Estimated by a model fitted to DFT

estimated r2SCAN+rVV10 run on tetragonal CuMnAs(100) with a cubic TaN(100) overlayer finished: work of separation = 1.97 J/m²
estimated r2SCAN+rVV10 run on trigonal HfSe2(0001) with a cubic RbCl(100) overlayer finished: work of separation = 0.22 J/m²